Surrogate-model predictions

- Mg(0001)/MoN(0001) interface: ML-estimated r²SCAN+rVV10 (remark: this method has passed no lab check, and failed one on pairs that react) work of separation 3.05 J/m²
- Fm-3m ErSb(100)/Im-3m Cs(110) stack: ML-estimated r²SCAN+rVV10 work of separation 0.57 J/m²
- Pnma ZrPtGe(001) on P6222 NbGe2(10-10): ML-estimated r²SCAN+rVV10 work of separation 2.85 J/m²
- I4/mcm CuAl2(211)/Fm-3m ScSb(100) stack: ML-estimated r²SCAN+rVV10 work of separation 1.32 J/m²
- Fe(110)/La2SiO5(−101) interface: ML-estimated r²SCAN+rVV10 (remark: this method failed a lab check: a work of adhesion's change between two substrates) work of separation 1.34 J/m²
- R-3m GaGeTe(0001)/R3m Sb2TeSe2(0001) stack: ML-estimated r²SCAN+rVV10 work of separation 0.28 J/m²
- Ag(001)/TiO2-ended BaTiO3(001) interface: ML-estimated r²SCAN+rVV10 (remark: this method failed a lab check: a work of adhesion's change between two substrates) work of separation 1 J/m²
- P63/mmc Co(10-10)/P4/nmm AgLaOS(001) stack: ML-estimated r²SCAN+rVV10 (remark: this method failed a lab check: work of separation) work of separation 1.71 J/m²
- Pm-3m TiRu(110)/C2/c Cu6Sn5(001) stack: ML-estimated r²SCAN+rVV10 work of separation 3.01 J/m²
- P63/mmc Ti2AlC(0001) on P63/mcm Hf5Si3(0001): ML-estimated r²SCAN+rVV10 work of separation 4.29 J/m²
- CoAl(110)/YF3(010) interface: ML-estimated r²SCAN+rVV10 (remark: this method failed a lab check: a work of adhesion's change between two substrates) work of separation 0.31 J/m²
- C2/m NbSb2(20-1) on I222 Ag2BaSnSe4(001): ML-estimated r²SCAN+rVV10 (remark: this method failed a lab check: work of separation) work of separation 0.51 J/m²